All values below are estimates from a machine-learned model of what the named method would give, not calculations or measurements. Some random noise has been added.

The defect-defect binding energy for a single C interstitial and a single Ag atom replacing In on neighbouring sites in In2O3 (remark: all defects neutral), according to surrogate HSE06, is 1.8 eV.
The relaxed film-substrate work of separation obtained with surrogate r2SCAN+rVV10 for the Mo(110)/ZrO2(210) (polar orthorhombic hafnia structure) interface with 6.0 atoms of C per square nanometre (remark: this method failed a lab check: a work of adhesion's change between two substrates) is 1.3 J/m².
Estimated pair binding energy for the 1NN complex of the Nb-on-Si substitution with one Ag atom in an interstitial position in hafnon, HfSiO4 (remark: all defects neutral) (surrogate HSE06): about 0.3 eV.
Question: For the Bi-on-Si substitution at the interface between VN and Si(001) (remark: an idealized interface), what is the energy of segregation (dopant at the optimal interface site minus dopant in the semiconductor) in surrogate r2SCAN? Answer: -1.5 eV.
For reference, the surrogate HSE06 interstitial binding energy (relative to the existing neutral cluster and a distant neutral interstitial, positive if bound) for the defect in germanium made by adding the Co interstitial to a vacancy whose nearest neighbours include one Ga is 3.67 eV.
The relaxed work of separation (impurity left on the energetically preferred surface) obtained with surrogate r2SCAN for a layer of Ir(111) on a substrate of corundum-type In2O3(0001) with 8.9 atoms of H per square nanometre sandwiched between them (remark: not checked against measurements) is 0.31 J/m2.
For a monovacancy with three B and one Si substituted in its first shell in germanium, the total binding energy (energy released on assembling the neutral cluster from isolated neutral defects) expected from surrogate HSE06 is -0.05 eV.
With the surrogate HSE06 functional, the neutral-pair binding energy (positive when the pair is more stable than its separate neutral parts) for O at an interstitial site trapped at a vacancy left by a missing Al atom in α-Al2O3 works out to about 4.3 eV.
Applied to one Zr atom in an interstitial position at the plane of contact between CaSi and Si(110) (remark: an idealized interface), surrogate r2SCAN gives the segregation energy (final minus initial energy as the dopant leaves the semiconductor interior for the best interface site) as -0.9 eV.
The table lists the surrogate HSE06 overall cluster binding energy (all species neutral, positive when more stable than the fully separated parts) for the BBi3V cluster in silicon as 6.18 eV.
Estimated relaxed adhesion energy (work per area to split the interface, minimized over which surface keeps the impurity) for Mo(110) in contact with matlockite-type LaOCl(001) across an interface containing 1.1e15 O atoms per square centimetre (remark: not checked against measurements) (surrogate r2SCAN): 0.2 J/m2.
The short answer is that the surrogate HSE06 pair stabilization energy (energy saved by combining two neutral defects into a neutral complex) for one Cu atom in an interstitial position and a single Nb atom replacing Si in adjacent positions in the SiGe, ordered as zinc blende (the real alloy is random) lattice is about 2.2 eV.
Within surrogate HSE06, the defect-defect binding energy for zinc-blende CdTe containing Sb occupying one Cd site and the Al-on-Cd substitution as nearest neighbours (remark: all defects neutral) comes to about 0.45 eV.
Turning to SiGe, ordered as zinc blende (the real alloy is random) with the Li-on-Si substitution sitting right next to vanadium occupying one Si site, the surrogate HSE06 complex binding energy (sum of the two neutral formation energies minus that of the neutral pair) amounts to 1.4 eV.
Next is CoAl(110) bonded to ε-TaN-type TaN(11-20) with 7.7 atoms of O per square nanometre in between (remark: not checked against measurements), where surrogate r2SCAN puts the impurity-modified work of separation at 1.04 J/m².
Turning to a substitutional Te atom at the junction of NiSi and SiGe(110) (remark: an idealized interface), the surrogate r2SCAN interfacial segregation energy (energy at the preferred interface site, taking the semiconductor interior as zero) amounts to about -1.7 eV.
The binding energy (drop in energy from two distant neutral defects to one neutral pair) for As on the Ti sublattice next to a vacant O site in TiO2 (I41/amd), according to surrogate HSE06, is 0.8 eV.
For a complex of a single Zn atom replacing Te and one Cu atom adsorbed on the sheet at nearest-neighbour separation in monolayer MoTe2, the surrogate HSE06 pair dissociation energy (energy needed to split the neutral pair into isolated neutral defects) is 1.3 eV.
